Surrogate-model predictions

Hf$_5$Al$_3$N(10-11) (P6$_3$/mcm)/Na$_2$S(111) (Fm-3m) interface / ML-estimated r2SCAN+rVV10 (remark: this method failed a lab check: work of separation) / interfacial work of separation 0.92 J/m²